compound & symmetry & functional & DD-r2SCANH minimum direct gap minus fundamental gap [eV] \\
\hline
CaTi₂BaO₆ & Amm2, #38 & ML-DD-r2SCANH with spin-orbit coupling & 0.294 \\